According to ML-r²SCAN+rVV10, orthorhombic CsS (011) with an orthorhombic ThSe₂ (101) overlayer (remark: this method failed a lab check) has a work of separation of 0.36 J/m².
According to ML-DFT-r2SCAN, 68.4SiO₂-24.3La₂O₃-5.3Sc₂O₃-2Al₂O₃ glass (mol%) (remark: a learned potential made the glass) has a formation energy of -3.32 eV/atom.
According to ML-r²SCAN+rVV10, a two-layer CoBi₂O₃Br₂ slab (remark: this method failed a lab check) has a work of separation of 0.312 J/m².
According to ML-DFT-r2SCAN, PtTi₂La (P4/mmm, no. 123) has a shear modulus of 39.7 GPa.
At the ML-DFT-r2SCAN level, ZnSiN₂ (P312, no. 149) shows an electronic permittivity of 4.89.
According to ML-DFT-r2SCAN, the (221) In₂LaGe surface (P4/mmm, no. 123) has a surface energy of 0.68 J/m².
According to ML-r²SCAN+rVV10, the (112̄3) RhBa₂Si surface (R3m, no. 160) has a work function of 2.59 eV.
At the ML-DFT-r2SCAN level, non-crystalline Ni₈₇Co₁₀B₃ (remark: a learned potential made the glass; the modulus is about 15% above a fully relaxed glass's) shows a Young's modulus of 130 GPa.
According to ML-DD-RSH-CAM, Te vacancy in CsCuAuNbTe4 (Pna21) (remark: further charges may be stable) has a transition level above valence band (0/-1) of 1.52 eV.
At the ML-r²SCAN+rVV10 with HSE06 band edges level, a rhombohedral Bi₂Se₃ (0001)/orthorhombic CaZrO₃ (100) stack, lattice match 2 shows a valence offset (film less substrate) of 1.55 eV.
At the ML-r²SCAN+rVV10 level, 31.6La₂O₃-60.5PbO-7.9GeO₂ glass (mol%) (remark: a learned potential made the glass) shows a formation energy of -2.50 eV/atom.
At the ML-DFT-HSE06 level, SnGeVO5 (C2/c) shows a predicted band gap of 1.31 eV.
At the ML-DFT-r2SCAN level, Sr3WO6 (P-4n2) shows a bulk modulus of 102 GPa.
At the ML-DFT-r2SCAN level, CsRb7Pd4O8 (Immm) shows a hole mass of 7.1 m_e.
According to ML-DFT-r2SCAN, amorphous Si59Li26Nb15 oxide (remark: a learned potential made the glass) has a static dielectric constant of 6.61.
According to ML-DFT-r2SCAN, SeGeB₃ (R3̄m, no. 166) has an electronic permittivity by r2SCAN of 7.89.
At the ML-DFT-HSE06 level, Ti₂CuBa₂O₇ (P4̄2₁m, no. 113) shows an electronic permittivity of 3.68.
At the ML-DFT-r2SCAN level, amorphous SiO2/HfO2 with an oxide layer of 50% Mg and 50% Y, at 10.9×10¹⁴ cations/cm² (remark: a learned potential made the glass; this method failed a lab check; the HfO2 is largely crystalline) shows a threshold shift of -0.371 V.
At the ML-DFT-r2SCAN level, FeCd₂TlS₄ (I4/m, no. 87) shows a bulk modulus of 34.7 GPa.
According to ML-DFT-r2SCAN, CuHf₂HoSeF₁₂ (C2/c, no. 15) has a hole mass of 19.3 m_e.
At the ML-r²SCAN with HSE06 band edges level, the Va_O defect in Mg₃Lu₂O₆ (C2/m, no. 12) (remark: further charges may be stable) shows a transition level above valence band (+1/0) of 4.05 eV.
According to ML-r²SCAN+rVV10 with HSE06 band edges, the hexagonal NiAs (101̄0)/cubic BaTe (100) interface (remark: this method failed a lab check) has an electron barrier of 1.16 eV.
At the ML-r²SCAN+rVV10 level, HfBSe₃ (P3̄m1, no. 164) shows a predicted band gap of 0.38 eV.
According to ML-DFT-r2SCAN, a Lu₃Pd electrode on a-ZrO₂ (remark: a learned potential made the glass) has a unrelaxed work of separation of 4.58 J/m².